Machine-learning estimates, not calculations

## monoclinic Ta2Se3 (10-1)/cubic CsCl (110) junction
estimated r2SCAN+rVV10 results
remark: this method failed a lab check: work of separation
work of separation: 0.4 J/m²